# Values estimated by a neural network for real and hypothetical materials

[ML-r²SCAN] AsO2Os2 (P6_3/m): E_f = -0.51 eV atom⁻¹
[ML-r²SCAN] As3S4Sc8Se (R-3m): E_f = -1.91 eV atom⁻¹
[ML-r²SCAN] BaF5Sb (Cc): E_f = -3.27 eV atom⁻¹
[ML-r²SCAN] AgSc5Zn2 (I4/mcm): E_f = -0.24 eV atom⁻¹
[ML-r2SCAN+U+rVV10] Li2Fe3Cu2Se2O13 (P213): E_f = -1.30 eV atom⁻¹
[ML-r2SCAN+rVV10] C2H4CdIN5 (P2_1/c): E_f = -0.11 eV atom⁻¹
[ML-HSE] Ac2Al2AsO9Sr (I4/mmm): E_f = -2.84 eV atom⁻¹
[ML-r²SCAN] CrNi2Ru (Pmmn): E_f = 0.06 eV atom⁻¹